# Output of a DFT surrogate for possibly hypothetical materials

With an ML model of the study of a defect (r²SCAN, against HSE06's band edges), we obtain for interstitial hydrogen in cadmium(II) sulfide (F-43m) (remark: further charges may be stable) a defect's formation energy in mid-gap, under the growth that favours it of 1.17 eV.
Calculations on a sulfur vacancy in ZnNa<sub>2</sub>SiSe<sub>3</sub>S (P1) (at the allowed chemical potentials that minimize its formation energy) with ML-r²SCAN+rVV10 with HSE06 band edges (remark: further charges may be stable) yield a formation energy with Fermi level in mid gap of 1.58 eV.
Calculations on Se on Mg's site in MgAl2Se4 (I-4) (in the growth that favours it most) with ML-r²SCAN+rVV10 with HSE06 band edges (remark: further charges may be stable) yield a formation energy with Fermi level in mid gap of 1.21 eV.
Calculations on arsenic-site germanium in aluminium arsenide (F-43m) (at the allowed chemical potentials that minimize its formation energy) with ML-r²SCAN with HSE06 band edges (remark: further charges may be stable) yield a formation energy with Fermi level in mid gap of 0.67 eV.
With ML-r²SCAN+rVV10 with HSE06 band edges, we obtain for magnesium-site sodium in MgCu<sub>2</sub>GeTe<sub>4</sub> (I-42m) (at the allowed chemical potentials that minimize its formation energy) (remark: further charges may be stable) a formation energy with Fermi level in mid gap of 0.44 eV.
With an ML model of the study of a defect (r²SCAN, against HSE06's band edges, with one trapped carrier's self-interaction removed), we obtain for Li on Zn's site in ZnBe3Se4 (P-43m) (remark: further charges may be stable) a defect's formation energy in mid-gap, under the growth that favours it of -0.31 eV.
Calculations on Rb on Sr's site in Sr3Mg2Cu2As4 (P-3m1) (in the growth that favours it most) with ML-r²SCAN with HSE06 band edges (remark: further charges may be stable) yield a formation energy with Fermi level in mid gap of -0.07 eV.
Calculations on rhodium substituting for sodium (Rh_{Na}) in NaNbTe2 (P63/mmc) (in the growth regime where the defect forms most readily) with ML-r²SCAN with HSE06 band edges (remark: further charges may be stable) yield a formation energy with Fermi level in mid gap of 1.25 eV.